# Neural-network predictions for materials that may not exist

With ML-r2SCAN meta-GGA, we obtain for a neutral Mg vacancy in Cu2MgTiO4 (Pmn21) (Mg-rich) a formation energy E_f of 4.59 eV. With ML-r2SCAN+rVV10, we obtain for a V_Te^{0} center in CdYAsTe (P63mc) (Te-rich growth conditions) a formation energy E_f of 2.90 eV. With ML-r2SCAN meta-GGA, we obtain for a V_O^{0} center in Os3Br2Cl4O3 (Pm) (O-rich growth conditions) a formation energy E_f of 3.59 eV. With ML-r2SCAN meta-GGA, we obtain for a Vac_Se^{0} center in V5Se3 (I4/mcm) (Se-rich growth conditions) a formation energy E_f of 3.12 eV. Calculations on a V_As^{0} center in Ni4LuAs2 (P42/mnm) (As-rich growth conditions) with ML-r2SCAN meta-GGA yield a formation energy E_f of 3.17 eV. Calculations on a V_Al^{0} center in Al7S10 (R32) (Al-rich growth conditions) with ML-r2SCAN+rVV10 yield a formation energy E_f of 4.27 eV. Calculations on a neutral Si vacancy in Zr3Co4Si4 (Immm) (Si-rich) with ML-r2SCAN meta-GGA yield a formation energy E_f of 3.63 eV. Calculations on a V_O^{0} center in IrAuO4 (R-3) (O-rich growth conditions) with ML-r2SCAN meta-GGA yield a formation energy E_f of 1.96 eV. With ML-r2SCAN meta-GGA, we obtain for a V_Ni^{0} center in ZnNi4Sr5 (C2/m) (Ni-rich growth conditions) a formation energy E_f of 0.30 eV. With ML-r2SCAN meta-GGA, we obtain for a V_Pt^{0} center in In3Pt2Mg (Pmc21) (Pt-rich growth conditions) a formation energy E_f of 1.49 eV. With ML-r2SCAN meta-GGA, we obtain for a V_Sb^{0} center in TiHf2Sb2 (Immm) (Sb-rich growth conditions) a formation energy E_f of 3.53 eV. Calculations on a V_O^{0} center in Zr6OAs (R32) (O-rich growth conditions) with ML-r2SCAN meta-GGA yield a formation energy E_f of 6.02 eV. Calculations on a V_O^{0} center in Ge3AsO8 (Immm) (O-rich growth conditions) with ML-r2SCAN meta-GGA yield a formation energy E_f of 2.32 eV. Calculations on a V_O^{0} center in FeP2O6 (C2/c) (O-rich growth conditions) with ML-r2SCAN meta-GGA yield a formation energy E_f of 3.95 eV. With ML-HSE06 hybrid DFT, we obtain for a V_O^{0} center in lithium magnesium germanate (Li2MgGeO4) (I-4) (O-rich growth conditions) a formation energy E_f of 4.48 eV. Calculations on a V_Si^{0} center in X1-thulium monosilicate (Si-rich growth conditions) with ML-r2SCAN meta-GGA yield a formation energy E_f of 12.72 eV. With ML-r2SCAN+rVV10, we obtain for a V_P^{0} center in MnNbP (Pnma) (P-rich growth conditions) a formation energy E_f of 3.62 eV. Calculations on a V_Se^{0} center in Zn15Al2Mg2Te9Se11 (R3) (Se-rich growth conditions) with ML-r2SCAN+rVV10 yield a formation energy E_f of 3.84 eV. Calculations on a neutral Gd vacancy in Gd6DyO12 (R-3) (Gd-rich) with ML-r2SCAN meta-GGA yield a formation energy E_f of 12.27 eV. With ML-r2SCAN meta-GGA, we obtain for a neutral Ni vacancy in Ni9Si4B2 (I-42m) (Ni-rich) a formation energy E_f of 1.00 eV. Calculations on a V_H^{0} center in K2Pu(MoO4)2·6H2O (P21/c) (H-rich growth conditions) with ML-r2SCAN meta-GGA yield a formation energy E_f of 1.79 eV. Calculations on a V_Pd^{0} center in In2Pt3PdY2 (P3m1) (Pd-rich growth conditions) with ML-r2SCAN meta-GGA yield a formation energy E_f of 1.42 eV. With ML-r2SCAN+rVV10, we obtain for a V_Be^{0} center in Be3HgSe4 (P-43m) (Be-rich growth conditions) a formation energy E_f of 3.41 eV. Calculations on a V_S^{0} center in GeTeS (P21/c) (S-rich growth conditions) with ML-r2SCAN meta-GGA yield a formation energy E_f of 1.35 eV. Calculations on a V_O^{0} center in YGeO4 (Pbcn) (O-rich growth conditions) with ML-r2SCAN meta-GGA yield a formation energy E_f of 0.51 eV. With ML-r2SCAN meta-GGA, we obtain for a V_Ta^{0} center in RuPd2CoTa4 (I4/mmm) (Ta-rich growth conditions) a formation energy E_f of 2.14 eV. Calculations on a V_S^{0} center in Al5P3S3 (Pmm2) (S-rich growth conditions) with ML-r2SCAN meta-GGA yield a formation energy E_f of 3.33 eV. Calculations on a V_Fe^{0} center in Al6RuFe5 (P-3m1) (Fe-rich growth conditions) with ML-r2SCAN meta-GGA yield a formation energy E_f of 0.50 eV. With ML-r2SCAN meta-GGA, we obtain for a V_Ga^{0} center in MnGa3O8 (I-42m) (Ga-rich growth conditions) a formation energy E_f of 7.86 eV. With ML-r2SCAN+U, we obtain for a V_Pb^{0} center in CaPb7F8 (P4/mmm) (Pb-rich growth conditions) a formation energy E_f of 0.24 eV. With ML-r2SCAN meta-GGA, we obtain for a V_Bi^{0} center in Bi2Na4O5 (P63) (Bi-rich growth conditions) a formation energy E_f of 4.83 eV. With ML-r2SCAN meta-GGA, we obtain for a neutral N vacancy in CaAlSiN3 (Cc) (N-rich) a formation energy E_f of 5.23 eV.